Properties predicted by machine learning for real and hypothetical materials (not calculations).

Q: What does ML-r2SCAN give for GdMnO4 [P21/c]?
A: The CBM effective mass is 4 m₀.

Q: What does ML-r2SCAN with HSE06 band edges give for a Sn dopant on an In site in ordered In0.25Al0.75P [P-43m, No. 215] (remark: further charges may be stable)?
A: The E(+/0) - E_VBM is 2.3 eV.

Task: estimate the ML-r2SCAN result for a neutral Ru vacancy in SrRu4Al12 [Im-3] (Ru-rich).
Answer: energy of formation 2.3 eV

Q: What does ML-r2SCAN give for Rb2ZrW3O12 [C2]?
A: The effective mass of holes is 4 m₀.

Q: What does ML-r2SCAN give for a (123)-oriented surface of Cu2NiTi2 [Immm, No. 71]?
A: The work function is 4.3 eV.

Task: estimate the ML-r2SCAN with HSE06 band edges result for an O dopant on a F site in GaBaF5 [P2_12_12_1, No. 19] (remark: further charges may be stable).
Answer: acceptor ionization energy (0/-) 3.7 eV

Task: estimate the ML-HSE06 result for Cu4BaO8 [I4/m, No. 87].
Answer: predicted VBM–CBM gap 0.7 eV

Task: estimate the ML-r2SCAN result for Hf2NiMg8 [Immm, No. 71].
Answer: predicted VBM–CBM gap 0.0 eV

Task: estimate the ML-r2SCAN result for Al3Mg2CoZrSc2 [Amm2, No. 38].
Answer: predicted VBM–CBM gap 0.0 eV

Q: What does ML-DD-RSH-CAM with spin-orbit coupling give for CuLiSe [Pnma, No. 62]?
A: The predicted VBM–CBM gap is 2.2 eV.

Q: What does ML-r2SCAN give for ZnPa4B7 [Cmcm, No. 63]?
A: The predicted VBM–CBM gap is 0.0 eV.

Task: estimate the ML-PBEsol result for IrCrFe2 [Fm-3m, No. 225].
Answer: electron-phonon resistivity at 300 K 24 μΩ cm

Q: What does ML-r2SCAN give for Zn2FeO3 [Imm2, No. 44] (remark: without LO-TO splitting)?
A: The maximum zone-center phonon frequency (no LO-TO splitting) is 545 1/cm.

Task: estimate the ML-r2SCAN result for Cu2Rh4CoMn [P4/mmm, No. 123].
Answer: predicted VBM–CBM gap 0.0 eV

Q: What does ML-r2SCAN+rVV10 give for the Cr (110)/Mo5Si3 (101) interface (remark: this method failed a lab check)?
A: The interfacial work of separation is 4.3 J/m^2.

Task: estimate the ML-HSE06 result for a N dopant on a S site in InZn2CuS4 [I-42m, No. 121] (remark: further charges may be stable).
Answer: acceptor ionization energy (0/-) 0.6 eV

Task: estimate the ML model of a dielectric-dependent hybrid + spin-orbit coupling result for the NaTaO3/CaHfO3 heterojunction, coherently strained to (001)-oriented NdGaO3 (remark: this method failed a lab check).
Answer: ΔEv (NaTaO3 relative to CaHfO3) -0.1 eV

Task: estimate the ML-r2SCAN+rVV10 with HSE06 band edges result for SiO2 (110) [I-42d] covered by LiO (11-20).
Answer: ΔEv (LiO relative to SiO2) 2.3 eV

Q: What does ML-r2SCAN+rVV10 give for the Tl (0001)/Mo-terminated Mo2B (001) interface (remark: this method failed a lab check)?
A: The interfacial work of separation is 2.3 J/m^2.

Task: estimate the ML-r2SCAN+U+rVV10 result for Mn5Co15Cl24F36 [C2/c].
Answer: E_form -1.9 eV per atom

Q: What does ML-r2SCAN with HSE06 band edges give for interstitial Mg in MgTi2O5 [P-1] (in the growth that favours it most) (remark: further charges may be stable)?
A: The formation energy ΔEf with the Fermi level at the center of the bandgap is -1.5 eV.

Task: estimate the ML-HSE06 result for Cd3NI2Cl [Pm].
Answer: predicted VBM–CBM gap 2.2 eV

Q: What does ML-r2SCAN give for amorphous Fe81P10B4Si5 (remark: a learned potential made the glass; the modulus is about 15% above a fully relaxed glass's)?
A: The elastic modulus is 150 GPa.

Task: estimate the ML-r2SCAN result for Co4Mo3Ru [Amm2, No. 38].
Answer: compression modulus 240 GPa

Task: estimate the ML-r2SCAN result for Lu3Ba on amorphous HfO2 (remark: a learned potential made the glass; this method failed a lab check).
Answer: metal gate effective work function 3.2 eV

Q: What does ML-r2SCAN give for Hf6Ta3Ge4B2Rh5Au10 [P1, No. 1]?
A: The G-modulus is 60 GPa.

Q: What does ML-r2SCAN give for Co2GaV6Si6Ge [Pmmm, No. 47]?
A: The compression modulus is 186 GPa.

Task: estimate the ML model of the study of adsorption in HSE06+D4 (starting from r2SCAN's structures) result for the (10-2) surface of Pr7AlNb8O32 [C2].
Answer: HSE06-D4 Ead of H 0.4 eV

Task: estimate the ML-r2SCAN+rVV10 result for a-Si–Al–O–N (29 at.% Si, 9.7 at.% Al, 38.6 at.% O and 22.7 at.% N) (remark: a learned potential made the glass).
Answer: per-atom formation energy -2.2 eV per atom

Q: What does ML-r2SCAN give for ZrSi2N4 [P21]?
A: The G-modulus is 105 GPa.

Task: estimate the ML-r2SCAN+rVV10 result for F-43m ZnTe(110) on Pm-3m PbTiO3(110) (remark: this method failed a lab check).
Answer: interfacial work of separation 0.6 J/m^2

Q: What does ML-r2SCAN+rVV10 give for CaSn2O4 [Pbcm]?
A: The G-modulus is 35 GPa.